Machine-learning estimates, not calculations

estimated r²SCAN+rVV10 predicts that Fm-3m CdF2(111) on P-6m2 GaSe(0001) has a work of separation of 0.42 J/m².

estimated r²SCAN+rVV10 gives Nb2GaC(0001) [P6_3/mmc]/CaSnO3(0001) [R-3] (remark: this method failed a lab check: work of separation) a work of separation of 2.1 J/m².